## cubic ScPd3(111) on zinc-blende AlSb(111)A, fit 2
ML-r2SCAN+rVV10 results
remark: this method failed a lab check
work of separation: 2.31 J/m²

## Zn2SeS (space group Fddd, no. 70)
ML-HSE06+D3 results
estimated band gap: 2.68 eV

## CoBeS2 (space group Pmc21, no. 26)
ML-vdW-DF3-opt2 results
estimated band gap: 0.39 eV

## amorphous 39Y2O3–30.5P2O5–30.5SiO2 (mol%)
ML-r2SCAN+rVV10 results
remark: a learned potential made the glass
formation energy: -3.23 eV/atom

## Nb6LiSc2 (space group P-62m, no. 189)
ML-r2SCAN meta-GGA results
shear modulus: 36.2 GPa

## NaZnBi6 (space group Amm2, no. 38)
ML-r2SCAN meta-GGA results
mean linear thermal expansion at 300 K: 21.9 ppm/K

## Ba3Au4P2 (space group C2/m, no. 12)
ML-r2SCAN meta-GGA results
bulk modulus: 61 GPa

## Ba3TeO6 (space group R-3, no. 148)
ML-r2SCANh results
remark: without LO-TO splitting
top optical phonon: 704 cm-1

## TbTl3GePbSe6(100) slab (space group P21/c, no. 14), from the bulk band edges
ML-r2SCAN+rVV10 results
remark: 4f levels left out
ionization energy: 4.66 eV

## a-Si0.91Bi0.05B0.02Mg0.02O1.367N0.385
ML-r2SCAN+rVV10 results
remark: a learned potential made the glass
density: 2.74 g/cm³

## Cs4Ni6BC27Te8 (space group Pm, no. 6)
ML-GGA-PBEsol results
energy of formation: -0.17 eV/atom

## Y2CuP2O (space group C2/m), interstitial Cu, in the growth that favours it most
ML-r2SCAN with HSE06 band edges results
remark: further charges may be stable
formation energy with Fermi level in mid gap: 1.22 eV

## CaMnW2O6 (space group C2/c, no. 15)
ML-r2SCAN+U results
mean electron mass: 4.6 m_e

## I4/mmm MoSi2(101) on F-43m TiPtGe(110)
ML-r2SCAN+rVV10 with HSE06 band edges results
remark: this method failed a lab check
electron barrier: 0.85 eV

## Ni in Ru at 850 K
ML-r2SCAN meta-GGA results
free energy of segregation to grain boundaries: -0.38 eV

## Mg19Ga2SnP3N13 (space group P-42m, no. 111)
ML-r2SCANh results
energy of formation: -0.77 eV/atom